Surrogate-model predictions

cubic SrHg(111) deposited on rhombohedral B13C2(0001) by surrogate r2SCAN+rVV10 → work of separation 2.64 J/m²
cubic Mo(100) deposited on orthorhombic KCuO2(010) by surrogate r2SCAN+rVV10 (remark: this method failed a lab check: work of separation) → work of separation 0.31 J/m²
cubic Cs(111) deposited on cubic PtIn2(111) by surrogate r2SCAN+rVV10 → work of separation 0.8 J/m²
Pnnm PtGe2(010) on P4/nmm SnO(001) by surrogate r2SCAN+rVV10 (remark: this method failed a lab check: work of separation) → work of separation 0.67 J/m²
tetragonal TaNi2(001) deposited on tetragonal TiAl3(001) by surrogate r2SCAN+rVV10 → work of separation 4.16 J/m²
Pd(111) on Ni2Si(210) (Co2Si structure) by surrogate r2SCAN+rVV10 (remark: this method has passed no lab check, and failed one on pairs that react) → work of separation 4.04 J/m²
tetragonal TlInSe2(100) deposited on trigonal La2O3(01-11) by surrogate r2SCAN+rVV10 → work of separation 0.4 J/m²
orthorhombic ZrGe(110) deposited on cubic HfW2(100) by surrogate r2SCAN+rVV10 → work of separation 4.07 J/m²
cubic Al(111) deposited on cubic ScNi2(100) by surrogate r2SCAN+rVV10 → work of separation 3.71 J/m²
monoclinic Hf2Te(100) deposited on rhombohedral La2GeI2(0001) by surrogate r2SCAN+rVV10 (remark: this method failed a lab check: work of separation) → work of separation 0.41 J/m²
Nb(110)/NaF(001) interface by surrogate r2SCAN+rVV10 (remark: this method failed a lab check: a work of adhesion's change between two substrates) → work of separation 0.45 J/m²
hexagonal Ti2AlC(0001) deposited on cubic CoSi(111) by surrogate r2SCAN+rVV10 → work of separation 5.01 J/m²